Estimates, from a fitted model

For each compound: ML-estimated bandgap [eV]; ML-estimated bulk modulus B [GPa]
RbCrSe2 (space group I-42d), 1.3, 47.5
Na2ZnGeS4, 3.2, 34.5
Ca0.96Ba0.04GeS2, 2.1, 47.2
K3Tb3Sb3RhSe15, 1.1, 29.5
TbOBiSe2, 0.73, 67
NaZn2BCl2O3, 6.2, 30.6
CoAs4S7, 1.5, 24.3
CsVSrO4, 3.8, 45.8